compound & symmetry & system & method & remark & (0/-1) CTL above the VBM [eV] \\
\hline
Hf3O3N2 & Cm & N_i & ML-DD-RSH-CAM & further charges may be stable & 2.5 \\
double perovskite Ca2MgWO6 & - & C_Mg & ML-r2SCAN with HSE06 band edges & further charges may be stable & 4.4 \\
FeGeO3 & P-31m & F_O & ML-r2SCAN with HSE06 band edges & further charges may be stable & 1.8 \\
GaN & P63mc & Cd_Ga & ML-HSE06 & further charges may be stable & 0.5 \\
PtO3As2 & P1 & V_O & ML-HSE06 & further charges may be stable & 1.7 \\
Ba2HgSiSe2S2 & Fmm2 & V_Ba & ML-r2SCAN with HSE06 band edges & further charges may be stable & 0.3 \\
ordered Ga0.25Al0.75N & Pm & Zn_Ga & ML-HSE06 & further charges may be stable & 0.7 \\
TlGaSe2 & P-4m2 & Tl vacancy & ML-r2SCAN+rVV10 with HSE06 band edges & further charges may be stable & 0.0 \\
monoclinic Ba2MgSi2O7 & - & Fe_Mg & ML-r2SCAN with HSE06 band edges & further charges may be stable & 5.8 \\
ordered Ti0.5Zr0.5O2 & P21 & V_Zr & ML-HSE06 & further charges may be stable & 1.4 \\
BaMg5As4 & P-3m1 & Tb_Mg & ML-r2SCAN with HSE06 band edges & further charges may be stable; 4f levels left out & 1.5 \\
SnF4 & I4/mmm & O_F & ML-r2SCAN+rVV10 with HSE06 band edges & further charges may be stable & 3.4 \\
SrO2 & C2/c & N_O & ML-HSE06 & further charges may be stable & 3.1 \\
CaYCuSSe2 & Cmcm & V_Ca & ML-r2SCAN+rVV10 with HSE06 band edges & further charges may be stable & 0.1 \\
Ba5Nb3O12F & P63/m & V_Nb & ML-r2SCAN with HSE06 band edges & further charges may be stable & 2.8 \\
AgCd2ScO4 & I-42m & Cd_Sc & ML-r2SCAN with HSE06 band edges & further charges may be stable & 0.9 \\
ordered Sc0.75Al0.25N & Cm & V_Sc & ML-r2SCAN with HSE06 band edges & further charges may be stable & 1.4 \\
NbON & P21/c & N_O & ML-DD-RSH-CAM & further charges may be stable & 1.0 \\
Ac2HfS5 & Pnma & Zr_Hf & ML-DD-RSH-CAM & further charges may be stable & 2.4 \\
AlGeO3 & P-31m & F_O & ML-r2SCAN with HSE06 band edges & further charges may be stable & 3.8 \\
Na2AgSb & Cmcm & Ni_Ag & ML-r2SCAN+rVV10 with HSE06 band edges & further charges may be stable & 1.0 \\
BaCu2SnS4 & Ama2 & Li on Sn's site & ML-r2SCAN with HSE06 band edges & further charges may be stable & 0.4 \\
CuMg2AlS4 & I-42m & Cu on Mg's site & ML-r2SCAN with HSE06 band edges & further charges may be stable & 1.4 \\
KNb3O8 & Cmcm & Te_O & ML-HSE06 & further charges may be stable & 3.6 \\